Estimated by a model fitted to DFT

## wurtzite GaN, complex of one N atom in an interstitial position and an empty Ga lattice site at nearest-neighbour separation
ML-predicted HSE06 results
binding energy (positive if they attract) (v_Ga(-2) + N_i(0) → v_Ga–N_i(-2)): 3.19 eV

## 4H-SiC, Ge in place of one C atom paired with a Pd atom occupying a Si site
surrogate HSE06 results
binding energy (attraction positive) for Ge_C(+1) + Pd_Si(+1) → Ge_C–Pd_Si(+2): 0.91 eV

## monoclinic HfO2 (P21/c), 1NN complex of Ta at a site normally held by Hf with one Be atom in place of a host Hf atom
ML-HSE06 results
defect-pair binding energy for Be_Hf(-2) + Ta_Hf(+1) → Be_Hf–Ta_Hf(-1): 0.74 eV

## beta-Ga2O3 (C2/m), complex of one F atom in place of a host O atom and one Cu atom in an interstitial position at nearest-neighbour separation
surrogate HSE06 results
binding energy (positive if they attract) (F_O(+1) + Cu_i(+1) → F_O–Cu_i(+2)): -0.29 eV

## monoclinic ZrO2, nearest-neighbour pair of substitutional La on the Zr site and substitutional Na on the Zr site
ML-HSE06 results
E_B (neutral): 1.47 eV

## crystalline InGaZnO4, with Ga and Zn ordered in rows, tungsten replacing an indium atom next to a beryllium atom at an interstitial site
estimated HSE06 results
energy lowering upon pairing, W_In(+2) + Be_i(+2) → W_In–Be_i(+4): -1.09 eV

## HfZrO4 (Pc), Si at a site normally held by O with substitutional C on the Zr site as its nearest neighbour, an ordered alloy
estimated HSE06 results
binding energy (positive if they attract) (between neutral defects): 3.49 eV

## α-quartz GeO2, nearest-neighbor pair of Sn replacing a Ge atom and Mg on the Ge site
ML-estimated HSE06 results
charge-conserving binding energy for Mg_Ge(-1) + Sn_Ge(0) → Mg_Ge–Sn_Ge(-1): 0.26 eV